Estimates, from a fitted model

For each compound: ML-estimated transverse sound speed [km s⁻¹]; ML-estimated thermal conductivity λ [W/(m K)]; ML-estimated bulk modulus B [GPa]
LiEuFe4As4 is 2.35 2.32 60
SrCS3 is 2.25 1.01 33.3
ScSiTe3 (space group No. 148) is 1.86 1.88 30.7
Co3Se is 2.40 3.94 115
Cu2.9Ag0.1SbSe4 is 1.98 2.21 62
SrEu4Se4O9 is 2.35 2.58 81
Sc6SiSe4 is 3.11 3.66 82
SrPdO3 is 3.02 4.28 127
Sr2Co12Si7 is 3.58 10.8 150
Ce0.5Sm0.5 is 1.54 8.9 29.2
Zn2SiH2S5 is 2.64 2.17 39.3
CI0.09Cl2.91 is 1.52 1.41 7.8
BaFe2As0.92P1.08 is 2.85 3.02 76
RbZrSb is 1.86 3.78 26.9
BaMgSi2O6 is 3.42 2.54 80
Cu0.37Ag0.63InTe2 is 1.64 1.51 37.4
Mg1.9Zn0.1Si0.44Sn0.55Bi0.01 is 3.41 2.64 47.9
La3Sn11Pd is 1.93 11.4 62
Na0.95Ag0.05Cl is 2.45 2.99 24.9
Gd0.8Bi0.2TaO4 is 2.74 2.25 166
K2BeI2Cl2 is 1.50 0.70 14.9
Zn2.99Ca0.01Br0.6Bi1.4 is 1.51 1.06 41.5
CdTiPt2Sb2 (space group F-43m) is 2.04 2.74 120
CuVTeO is 2.07 2.14 82
KRu2Sn2 is 2.06 7.6 53
Sn2Pt3 is 1.92 22.7 157
K8Zn6.42Cu11.58Sb28 is 1.76 7.0 40.8
Ce3CdBi5 is 1.61 1.99 59
Ba0.92In2.1Zr4Sb9.9 is 2.31 7.4 68
Sn0.4Si0.6 is 3.15 26.5 71
Zn3Bi2 is 1.41 1.81 46.4
Ba0.92Ni4Sb9.79Sn2.21 is 2.37 11.7 77